Properties predicted by machine learning for materials that may not exist (not calculations)

Within ML-r2SCAN + spin-orbit coupling, AlBa₂SbSe₅ in Cm is found to have a r²SCAN bandgap including SOC of 1.84 eV.
Se₂Cu₂F₃NO in P2₁2₁2₁ was studied in ML-r2SCAN + spin-orbit coupling, where its r²SCAN bandgap including SOC equals 0.88 eV.
RaAlBO₃F₂ in P6̄2c was studied in ML-r2SCAN + spin-orbit coupling, where its r²SCAN bandgap including SOC equals 6.94 eV.
Within ML-r2SCAN + spin-orbit coupling, LuF3 in Pnma is found to have a r²SCAN bandgap including SOC of 8.08 eV.
As₂SeO₂ in P2₁/c was studied in ML-r2SCAN + spin-orbit coupling, where its r²SCAN bandgap including SOC equals 1.98 eV.
SnAu₂HgSe₃S in Cm was studied in ML-r2SCAN + spin-orbit coupling, where its r²SCAN bandgap including SOC equals 0.21 eV.
AgPOF4 in P21/c was studied in ML-r2SCAN + spin-orbit coupling, where its r²SCAN bandgap including SOC equals 3.12 eV.
Within ML-r2SCAN + spin-orbit coupling, C₁₀P₈BrN₃O₂ in P1̄ is found to have a r²SCAN bandgap including SOC of 1.98 eV.
Within ML-r2SCAN + spin-orbit coupling, RbSrSi2B3O10 in C2/c is found to have a r²SCAN bandgap including SOC of 5.97 eV.
Within ML-r2SCAN + spin-orbit coupling, BiLiNaCl₅ in C2/c is found to have a r²SCAN bandgap including SOC of 2.97 eV.
CoYCaTe₂Se in Cmcm was studied in ML-r2SCAN + spin-orbit coupling, where its r²SCAN bandgap including SOC equals 0.39 eV.
C₃₂H₃₂Br₂O₄S₄ in P1 was studied in ML-r2SCAN + spin-orbit coupling, where its r²SCAN bandgap including SOC equals 1.63 eV.
Ca₂P₂O₇ in C2/c was studied in ML-r2SCAN + spin-orbit coupling, where its r²SCAN bandgap including SOC equals 6.17 eV.
Within ML-r2SCAN + spin-orbit coupling, LiK₂SbI₆ in Fm3̄m is found to have a r²SCAN bandgap including SOC of 1.85 eV.
Within ML-r2SCAN + spin-orbit coupling, Pt2H4CdIN5 in P21/c is found to have a r²SCAN bandgap including SOC of 1.58 eV.
Within ML-r2SCAN + spin-orbit coupling, Ti2Rh2GaBi in I-42d is found to have a r²SCAN bandgap including SOC of 0.72 eV.